Properties predicted by machine learning for materials that may not exist

At the ML-r2SCAN+rVV10 with HSE06 band edges level, HfS2 (0001) covered by PtAs2 (100) shows a hole barrier from PtAs2 into HfS2 of 1.02 eV.
According to ML-r2SCAN+rVV10 with HSE06 band edges, Ba2ZrO4 (001) covered by NiWO4 (010) has a hole barrier from NiWO4 into Ba2ZrO4 of -0.56 eV.
At the ML-r2SCAN+rVV10 with HSE06 band edges level, Pbcn AlTaO4(010) on P63/mmc InGaO3(0001) shows a hole barrier from AlTaO4 into InGaO3 of 0.51 eV.
At the ML-r2SCAN+rVV10 with HSE06 band edges level, R-3m CaGa2As2(10-14) on P213 FeSi(100) shows a hole barrier from CaGa2As2 into FeSi of 1.26 eV.
According to ML-r2SCAN+rVV10 with HSE06 band edges, HfO2 (010) [Pbca] covered by AlP (100), coincidence cell 2 has a hole barrier from AlP into HfO2 of 3.39 eV.
According to ML-r2SCAN+rVV10 with HSE06 band edges, SrMg2Bi2 (0001) covered by ZnSe (110) has a hole barrier from ZnSe into SrMg2Bi2 of -1.78 eV.
At the ML-r2SCAN+rVV10 with HSE06 band edges level, Sr4As2O (001) covered by Ag2BaSnS4 (010) shows a hole barrier from Ag2BaSnS4 into Sr4As2O of -0.22 eV.
According to ML-r2SCAN+rVV10 with HSE06 band edges, C2/m MgV2O6(001) on P63/mmc WS2(0001) has a hole barrier from MgV2O6 into WS2 of -2.53 eV.